Surrogate-model predictions

compound  method  remark  interfacial work of separation [J/m²]
ScAl₃(100)/Fe(110) stack  ML-predicted r²SCAN+rVV10  -  3.84
LaRu₂(100)/PrH₂(110) stack  ML-predicted r²SCAN+rVV10  -  2.43
P-3m1 ZrSe2(0001) on P-3m1 AgScSe2(0001)  ML-predicted r²SCAN+rVV10  -  0.65
TbHg(111)/CoGa(111) stack  ML-predicted r²SCAN+rVV10  -  3.33
Pm-3m VTc(110) on P21/c MoO2(100)  ML-predicted r²SCAN+rVV10  -  2.76
AlB₂(101̄1)/PdAs₂(110) stack  ML-predicted r²SCAN+rVV10  -  1.88
Au(110)/hexagonal MoTe₂(0001) stack  ML-predicted r²SCAN+rVV10  this method failed a lab check: work of separation  0.91
LaSb(100)/CaTe(100) stack  ML-predicted r²SCAN+rVV10  this method failed a lab check: work of separation  1.01
K₂PtS₂(001)/BaSrTi₂O₆(100) [perovskite (110)] stack  ML-predicted r²SCAN+rVV10  -  0.37
cubic ZnS(111)B/hexagonal BN(0001) stack  ML-predicted r²SCAN+rVV10  -  0.36
CoAl(110) on La-ended La2SiO5(010) (X1 oxyorthosilicate structure)  ML-predicted r²SCAN+rVV10  this method failed a lab check: a work of adhesion's change between two substrates  1.16
YPt₃(110)/Hf₃Si₂(110) stack  ML-predicted r²SCAN+rVV10  -  5.68
Ag₃Sn(001)/CuAu(001) stack  ML-predicted r²SCAN+rVV10  -  2.6
hexagonal NbN(101̄1)/Pt₂Si(100) stack  ML-predicted r²SCAN+rVV10  -  3.47
SrAg₅(0001)/GdTaO₄(001) stack  ML-predicted r²SCAN+rVV10  this method failed a lab check: work of separation  1.25
TiH₂(112)/PrOI(001) stack  ML-predicted r²SCAN+rVV10  this method failed a lab check: work of separation  0.25
Mo₅Si₃(110)/V₂C(010) stack  ML-predicted r²SCAN+rVV10  -  5
LaRh(001)/Mo₃B₂(100) stack  ML-predicted r²SCAN+rVV10  -  3.24
P63/mmc Hf(10-10) on I4/mcm W5Si3(100)  ML-predicted r²SCAN+rVV10  -  3.6
Sn(100) on a Li₂O(110) substrate  ML-predicted r²SCAN+rVV10  this method failed a lab check: a work of adhesion's change between two substrates  0.68
PdHg(101)/Ba₂PCl(0001) stack  ML-predicted r²SCAN+rVV10  this method failed a lab check: work of separation  0.46
I4/mmm NbGa3(112) on P3221 SiO2(10-10)  ML-predicted r²SCAN+rVV10  this method failed a lab check: work of separation  2.39
Tc(0001)/YVO₄(100) stack  ML-predicted r²SCAN+rVV10  this method failed a lab check: work of separation  1.24
YPd₃(100)/OsP₂(101) stack  ML-predicted r²SCAN+rVV10  this method failed a lab check: work of separation  3.44
TaP(101)/Nb₂AlC(0001) stack  ML-predicted r²SCAN+rVV10  -  4.57
NiAs(101̄0)/Li₃PO₄(100) stack  ML-predicted r²SCAN+rVV10  this method failed a lab check: work of separation  0.3
Li(110) on a N-terminated Ta₂N(0001) substrate  ML-predicted r²SCAN+rVV10  this method has passed no lab check, and failed one on pairs that react  2.77
P3121 IrGe4(10-10) on Pm-3m LaMg(100)  ML-predicted r²SCAN+rVV10  -  2.9
YB₄(001)/c-BN(100) stack  ML-predicted r²SCAN+rVV10  this method failed a lab check: work of separation  3.77
W(110) on Ti-ended Ti3SiC2(0001) (312 MAX structure)  ML-predicted r²SCAN+rVV10  this method has passed no lab check, and failed one on pairs that react  5.16
Fm-3m ThN(111) on Fm-3m La(111)  ML-predicted r²SCAN+rVV10  -  2.54
I4/mcm CoSn2(101) on F-43m GaSb(110)  ML-predicted r²SCAN+rVV10  this method failed a lab check: work of separation  0.88